1. Ti2Ir3In(201) surface [P4/mmm]: ML-BEEF-vdW, on RPBE's structures adsorption energy ΔE_O calculated with the BEEF-vdW functional -1.46 eV
2. Ag2InAlO4(0001) surface [P3]: ML-RPBE RPBE adsorption energy of H -0.35 eV
3. Co4In [R-3m], (10-11) surface: ML-RPBE RPBE adsorption energy of N -0.06 eV
4. Sb6MoO12 [R-3], (0001) surface: an ML model of the study of adsorption in HSE06 (starting from r²SCAN's structures) ΔE_ads(CO) at the HSE06 level 0.00 eV
5. HfMoC2(10-14) surface [R-3m]: an ML model of the study of adsorption in HSE06 (starting from r²SCAN's structures) HSE06-calculated hydrogen adsorption energy ΔE_H -0.28 eV
6. WRu6Al5(010) surface [Cmmm]: ML-RPBE RPBE adsorption energy of H -0.46 eV
7. Nb3Mn8Al(010) surface [Cm]: ML-RPBE RPBE adsorption energy of CH3 0.05 eV
8. SrWO4(131) surface [Cmmm]: ML-RPBE RPBE adsorption energy of OOH 4.38 eV
9. ScMn2Sn2(40-1) surface [C2/m]: an ML model of the study of adsorption in HSE06 (starting from r²SCAN's structures) HSE06-calculated hydrogen adsorption energy ΔE_H -0.32 eV
10. LaFe2Ge2(001) surface [I4/mmm]: ML-RPBE RPBE adsorption energy of CH3 0.76 eV
11. SrLa4Rh4(001) surface [I4/m]: ML-RPBE RPBE adsorption energy of C 2.55 eV
12. AuAl(30-31) surface [P-6m2]: ML-DFT-r2SCAN NH3 adsorption energy (r2SCAN) -1.13 eV
13. Ti3Cu3C(111) surface [Fd-3m]: ML-DFT-r2SCAN H adsorption energy (r2SCAN) -1.22 eV
14. V3Ru(001) surface [Cmcm]: ML-DFT-r2SCAN O adsorption energy (r2SCAN) -2.79 eV
15. Cd4Se3S [R3m], (12-32) surface: an ML model of the study of adsorption in HSE06+D4 (starting from r²SCAN's structures) E_ads of CO (HSE06+D4) -0.32 eV
16. KGeSb4(101) surface [Pnma]: ML-RPBE RPBE adsorption energy of H 0.15 eV
17. Nb3Al2C [P4132], (221) surface: an ML model of the study of adsorption in HSE06+D4 (starting from r²SCAN's structures) E_ads of CO (HSE06+D4) -2.83 eV
18. NaAsS2(011) surface [P21/c]: an ML model of the study of adsorption in HSE06 (starting from r²SCAN's structures) HSE06-calculated sulfur adsorption energy ΔE_S 0.75 eV
19. TbNi2Al3(10-11) surface [P6/mmm]: ML-BEEF-vdW, on RPBE's structures adsorption energy ΔE_S calculated with the BEEF-vdW functional -2.46 eV
20. Nb2GaC(0001) surface [P63/mmc]: ML-DFT-r2SCAN H adsorption energy (r2SCAN) -1.30 eV
21. AgSn2As3(010) surface [Cc]: an ML model of the study of adsorption in HSE06 (starting from r²SCAN's structures) ΔE_ads(OH) at the HSE06 level 0.14 eV
22. VNb2O3 [P4/mmm], (110) surface: ML-RPBE RPBE adsorption energy of N -1.63 eV
23. TiSi2Al3 [P4/mmm], (104) surface: ML-RPBE RPBE adsorption energy of O -1.42 eV
24. La8Ge5Se [I-4], (102) surface: ML-RPBE RPBE adsorption energy of H -0.81 eV